# Properties predicted by machine learning for real and hypothetical materials

Calculations on GaAs₁₋ₓSbₓ (x = 0.9375)/AlAs₁₋ₓSbₓ (x = 0.8125) grown on AlSb(001) with ML-HSE06 with spin–orbit coupling (remark: this method failed a lab check) yield a hole barrier from the first layer into the second of 0.52 eV.

With ML-HSE06 with spin–orbit coupling, we obtain for In₀.₂₅Ga₀.₇₅As₀.₂₅Sb₀.₇₅/InₓAl₁₋ₓAs (x = 0.5625) grown on GaP₀.₃₁₂₅Sb₀.₆₈₇₅(001) (remark: this method failed a lab check) a hole barrier from the first layer into the second of 0.96 eV.